Calculated results with some random noise added

* monoclinic HfO<sub>2</sub>, complex formed by fluorine on the oxygen site and lanthanum on the hafnium site: approximate hybrid DFT (HSE06) binding energy E<sub>b</sub> (energy released on pairing) for Fermi level in the middle of the gap 0.13 eV
* 4H-CSi [P6<sub>3</sub>mc], complex formed by boron on the carbon site and an interstitial oxygen atom: approximate hybrid DFT (HSE06) binding energy E<sub>b</sub> (energy released on pairing) for B<sub>C</sub>′ + O<sub>i</sub><sup>×</sup> ⇌ (B<sub>C</sub>–O<sub>i</sub>)′ 0.4 eV